Estimated by a model fitted to DFT

crystalline InGaZnO4, with Ga and Zn ordered in rows, Si_O-Zr_Ga complex by surrogate HSE06 (remark: shallow levels aren't counted) → transition level above valence band (+2/+1) 1.57 eV